{"compound": "interface of In0.5Ga0.5As0.1875P0.8125 with AlP, pseudomorphic on Al0.5625Ga0.4375P(001)", "method": "ML-HSE06 + spin-orbit coupling", "remark": "this method failed a lab check", "CBO (AlP relative to In0.5Ga0.5As0.1875P0.8125) [eV]": -0.39}
{"compound": "a-Ti0.8Al0.2O1.63N0.18/ML WSe2 interface", "method": "ML-r2SCAN with hybrid band edges", "remark": "a learned potential made the glass; this method failed a lab check", "conduction band offset (CBO, Ti0.8Al0.2O1.63N0.18 relative to WSe2) [eV]": -0.24}
{"compound": "C32H28F6N8O4Zn", "space_group": "P-1", "system": "Co on F's site", "method": "ML-DD-RSH-CAM", "remark": "further charges may be stable", "transition level ε(+1/0) measured from the VBM [eV]": 2.75}
{"compound": "interface of InxGa1−xAs (x = 0.75) with In0.4375Al0.5625As0.375P0.625, pseudomorphic on GaP(001)", "method": "ML-HSE06 + spin-orbit coupling", "remark": "this method failed a lab check", "VBO (In0.75Ga0.25As relative to In0.4375Al0.5625As0.375P0.625) [eV]": 0.81}